Surrogate-model predictions

[estimated hybrid DFT (HSE06)] monoclinic Ga₂O₃, Li at an interstitial site complexed with Sc at the Ga position: binding energy Eb (energy cost of separating the pair) for Sc_{Ga}× + Liᵢ• -> (Sc_{Ga}–Liᵢ)• = 0.06 eV
[estimated hybrid DFT (HSE06)] monoclinic O₂Zr [P2₁/c], N at an interstitial site complexed with In at the Zr position: binding energy Eb (energy cost of separating the pair) for In_{Zr}′ + Nᵢ′′ -> (In_{Zr}–Nᵢ)′′′ = -0.27 eV
[ML-predicted hybrid DFT (HSE06)] monoclinic HfO₂ [P2₁/c], Be at the Hf position complexed with Ba at the Hf position: binding energy Eb (energy cost of separating the pair) for Ba_{Hf}′′ + Be_{Hf}′′ -> (Ba_{Hf}–Be_{Hf})′′′′ = 0.29 eV
[ML-estimated hybrid DFT (HSE06)] theta-Al₂O₃, Ga at the O position complexed with Ca at the Al position (remark: shallow levels aren't counted): transition level ε(+2/0) measured from the VBM = 3.16 eV
[estimated hybrid DFT (HSE06)] Si, Snᵢ migration, +1 charge state: migration barrier = 1.15 eV
[surrogate hybrid DFT (HSE06)] AlN, Li at an interstitial site complexed with Ga at the Al position: binding energy Eb (energy cost of separating the pair) for neutral defects = 0.1 eV
[ML-estimated DFT (r2SCAN)] bixbyite In₂O₃, Agᵢ migration, +2 charge state: migration barrier = 0.77 eV
[ML-hybrid DFT (HSE06)] GaN, Mo at the Ga position complexed with Cd at the Ga position: binding energy Eb (energy cost of separating the pair) for Cd_{Ga}′ + Mo_{Ga}× -> (Cd_{Ga}–Mo_{Ga})′ = 0.16 eV